Neural-network predictions for possibly hypothetical materials (not simulated directly).

With ML-r²SCAN, we obtain for a neutral Mg vacancy in BaMg3(BO3)2F2 [P-3] (Mg-rich) a defect formation enthalpy ΔH_f of 9.4 eV.

With ML-r2SCAN+rVV10 with HSE06 band edges, we obtain for Pnma Cr3C2(100) on I41/amd TaBO4(110) (remark: this method failed a lab check) an n-type Schottky barrier height of 1.1 eV.

Calculations on the (001) surface of VCoP [P21/m] with ML-r2SCAN+rVV10 yield a WF of 4.2 eV.

With ML-r2SCAN+rVV10 with HSE06 band edges, we obtain for KErS2(10-14)/MgB9N(0001) (remark: 4f levels left out) a valence-band edge of KErS2 above that of MgB9N of -1.2 eV.

With ML-r2SCAN+rVV10 with HSE06 band edges, we obtain for RuAl(110) on CaSnO3(001) (orthorhombic perovskite structure) an n-type Schottky barrier height of 0.5 eV.

With ML-r2SCAN+rVV10 with HSE06 band edges, we obtain for Ni(001)/AlF3(01−12) an n-type Schottky barrier height of 2.3 eV.

With ML-r²SCAN, we obtain for the (10-10) surface plane of NdPdSb [P6_3/mmc] a surface energy per unit area of 1.2 J/m2.

Calculations on a N_{Li} center in Na3LiTaN3 [Ibca] with ML-r2SCAN with HSE06 band edges (remark: further charges may be stable) yield a (1+/0) charge transition level above the VBM of 1.3 eV.

With ML-r²SCAN, we obtain for a neutral V_{N} center in Be6Y5N9 [R-3m] (N-rich) a defect formation enthalpy ΔH_f of 3.3 eV.

Calculations on SrCa [Pmma] with ML-r²SCAN yield a rigidity modulus of 7 GPa.

With ML-HSE06, we obtain for amorphous As21Sb17Si15Te47 (remark: a learned potential made the glass) an estimated E_g excluding tail states of 1.5 eV.

With ML-HSE06, we obtain for the (013) surface plane of calcium thiosilicate [Pnma] (from the bulk band edges) a valence band maximum below the vacuum level of 6.8 eV.

Calculations on the (010) surface plane of ScRhIr5SnBa [Imm2] with ML-r²SCAN yield a surface energy per unit area of 1.3 J/m2.

With ML-r2SCAN+rVV10, we obtain for amorphous Ge43As13Te44 (remark: a learned potential made the glass) a formation energy per atom of 0.1 eV atom⁻¹.

Calculations on P63/mmc Na3Sb(0001) on Pnma BaCeO3(010) with ML-r2SCAN+rVV10 with HSE06 band edges yield a valence-band edge of Na3Sb above that of BaCeO3 of 2.6 eV.

With an ML model of the study of adsorption in HSE06+D4 (starting from r2SCAN+rVV10's structures), we obtain for the (112) surface plane of MoIrPt2 [I4/mmm] an E_ads of CO (HSE06+D4) of -2.1 eV.

Calculations on Y6O5F8 [P2/m] with ML-HSE06 yield an estimated energy band gap of 6.6 eV.

Calculations on Sc8MgTi9B36 [R-3m] with ML-r²SCAN yield a bulk elastic modulus of 226 GPa.

Calculations on the Sr0.5Ca0.5SnO3/SrZr0.75Ti0.25O3 heterojunction, pseudomorphic on BaZrO3(001) with an ML model of a dielectric-dependent hybrid + SOC (remark: this method failed a lab check) yield a conduction-band edge of SrZr0.75Ti0.25O3 above that of Sr0.5Ca0.5SnO3 of 1.0 eV.

Calculations on the (103) surface of Fe2Te [I4/mmm] with ML-r²SCAN yield a surface energy per unit area of 0.5 J/m2.

With ML-r2SCAN+rVV10, we obtain for a LaPt2(111)/Ti3Al(0001) stack (remark: this method failed a lab check) a work per unit area to separate the interface into two free surfaces of 3.4 J/m2.

With ML-r2SCAN+rVV10, we obtain for bismuth telluride [P-3c1] an ε(0) of 64.

With ML-r²SCAN, we obtain for amorphous 76Ta2O5-24La2O3 (mol%) (remark: a learned potential made the glass) a formation energy per atom of -3.1 eV atom⁻¹.

Calculations on LaOF(100)/AlAs(110) with ML-r2SCAN+rVV10 with HSE06 band edges yield a valence-band edge of LaOF above that of AlAs of -3.1 eV.